# Properties predicted by machine learning

ML-DFT-r2SCAN gives a (010)-oriented surface of Na4MgSi2S7 in Cc, monoclinic an ionization energy of 4.95 eV.
ML-r2SCAN+rVV10 gives a (101)-oriented surface of Sr2AlSiP in P2_1/m, monoclinic an ionization energy of 3.22 eV.
ML-DFT-r2SCAN gives the (110) surface of Ba4Hf3S10 in I4/mmm an ionization energy of 5.56 eV.
ML-DFT-r2SCAN gives a (210)-oriented surface of La2HfO5 in Pnma, orthorhombic an ionization energy of 5.97 eV.